{"compound": "orthorhombic Cr3 P3 V1", "space_group": "Pmmn", "method": "ML-r²SCAN+rVV10", "estimated bandgap [eV]": 0.00}
{"compound": "Cmcm ZrGe2(010) on Fm-3m NdN(100)", "method": "ML-r²SCAN+rVV10 with HSE06 band edges", "remark": "this method failed a lab check; 4f levels left out", "n-type Schottky barrier height [eV]": -0.42}
{"compound": "orthorhombic Mo1 N4 Nb1 Zr2", "space_group": "Pmn2₁", "system": "(010) slab", "method": "ML-r²SCAN", "WF [eV]": 3.06}
{"compound": "SiO₂ covered by Ca₃Sn", "method": "ML-r²SCAN", "remark": "a learned potential made the glass; this method failed a lab check", "effective metal work function [eV]": 2.92}
{"compound": "glassy 39.8Ga₂O₃–22.8In₂O₃–37.4SiO₂ (mol%)", "method": "ML-r²SCAN", "remark": "a learned potential made the glass", "static dielectric constant": 10.5}
{"compound": "monoclinic Au1 Ni1 Si2 Y1", "space_group": "C2/m", "method": "ML-r²SCAN", "estimated bandgap [eV]": 0.00}
{"compound": "monoclinic C₁₆H₆O₈Ba₂", "space_group": "C2/m", "system": "Vac_O", "method": "ML-HSE06", "remark": "further charges may be stable", "(+1/0) donor level above the valence band [eV]": 1.63}
{"compound": "film of hexagonal ScB₂(101̄1) on hexagonal AlN(101̄0)", "method": "ML-r²SCAN+rVV10", "remark": "this method failed a lab check", "work of separation per unit area [J m-2]": 2.28}
{"compound": "SnCS3", "space_group": "P21/c", "method": "ML-r²SCAN+rVV10", "hole mass [m_e]": 0.99}
{"compound": "film of cubic GaAs(100) on InAl₃(100) (Pm3̄m)", "method": "ML-r²SCAN+rVV10", "remark": "this method failed a lab check", "work of separation per unit area [J m-2]": 1.63}
{"compound": "NAsTe3", "space_group": "Fdd2", "method": "ML-r²SCAN+rVV10", "ΔEf [eV/atom]": 0.15}
{"compound": "trigonal ordered BaGe₀.₅Si₁.₅", "space_group": "P3₂", "method": "ML-r²SCAN", "electronic part of the relative permittivity at the r²SCAN level": 16.1}
{"compound": "triclinic Ag2 Ge1 Hg1 Se2 Te2", "space_group": "P1", "system": "(21̄2) slab", "method": "ML-r²SCAN+rVV10", "surface energy [J m-2]": 0.38}
{"compound": "triclinic Ba8 Ca3 Cd4 Se10 Te5", "space_group": "P1̄", "system": "(011) slab, from the bulk band edges", "method": "ML-r²SCAN+rVV10", "VBM depth below vacuum [eV]": 4.67}
{"compound": "hexagonal Co2 Ir3 Ni1", "space_group": "P6̄2m", "system": "(112̄0) slab", "method": "ML-r²SCAN", "surface energy [J m-2]": 2.47}
{"compound": "LaMn4O6", "space_group": "P21", "method": "ML-r²SCAN+U", "hole mass [m_e]": 5.7}
{"compound": "TiO₂(100) (P4₂/mnm) with a tetragonal AlInP₂(100) [zincblende (110)] overlayer", "method": "ML-r²SCAN+rVV10 with HSE06 band edges", "valence band step from the substrate to the film [eV]": 2.41}
{"compound": "HfO₂ covered by crystalline Pd, interfacial oxygen 4.5 nm⁻²", "method": "ML-r²SCAN", "remark": "a learned potential made the glass", "rigid work of separation [J m-2]": 1.87}
{"compound": "hexagonal Al2 Cd4 O7", "space_group": "P6₃/mmc", "method": "ML-r²SCAN", "G [GPa]": 33.3}
{"compound": "Sc2Rh4Ga3", "space_group": "C2/m", "method": "ML-r²SCAN", "plasma frequency [eV]": 3.57}
{"compound": "crystalline NbWC2 on amorphous HfSiO4", "method": "ML-r²SCAN", "remark": "a learned potential made the glass", "rigid work of separation [J m-2]": 0.95}
{"compound": "Sc3In on AlAs(001)", "method": "ML-r²SCAN", "interface energy E_int [J m-2]": -0.77}
{"compound": "glassy Sb₅₉In₂₁Ge₃Te₁₇", "method": "ML-r²SCAN with HSE06's shift", "remark": "a learned potential made the glass; this method failed a lab check", "estimated Tauc optical gap [eV]": 0.27}
{"compound": "triclinic F26 H12 I2 N4", "space_group": "P1̄", "method": "ML-HSE06", "estimated bandgap [eV]": 6.23}
{"compound": "SiO₂ covered by HfPb", "method": "ML-r²SCAN", "remark": "a learned potential made the glass", "rigid work of separation [J m-2]": 0.21}
{"compound": "Ti3Fe2O6F3", "space_group": "P-1", "method": "ML-HSE06", "electronic dielectric constant": 4.45}
{"compound": "trigonal Mn2 O6 Pb1", "space_group": "P3̄1m", "system": "(101̄2) slab", "method": "ML-r²SCAN", "VBM depth below vacuum [eV]": 6.97}
{"compound": "In0.625Ga0.375As0.5625P0.4375/InAs0.5625P0.4375 on In0.375Al0.625As(001)", "method": "ML-HSE06 + SOC", "remark": "this method failed a lab check", "valence band step from the second layer to the first layer [eV]": -0.12}
{"compound": "C2/m TaAs2(20-1) on Cc Cu2SnS3(010)", "method": "ML-r²SCAN+rVV10", "remark": "this method failed a lab check", "work of separation per unit area [J m-2]": 1.07}
{"compound": "junction between In₀.₃₁₂₅Al₀.₃₇₅Ga₀.₃₁₂₅As and InₓGa₁₋ₓP (x = 0.5625), pseudomorphic on InP(001)", "method": "ML-HSE06 + SOC", "remark": "this method failed a lab check", "valence band step from the second layer to the first layer [eV]": 0.14}
{"compound": "Zr₃Pb deposited on Si(100)", "method": "ML-r²SCAN", "interface energy E_int [J m-2]": -0.31}
{"compound": "4H-SiC/Ti₀.₆Pr₀.₄O₁.₈ interface", "method": "ML-r²SCAN with hybrid band edges", "remark": "a learned potential made the glass; this method failed a lab check; 4f levels left out", "ΔEc (insulator relative to the semiconductor) [eV]": -0.17}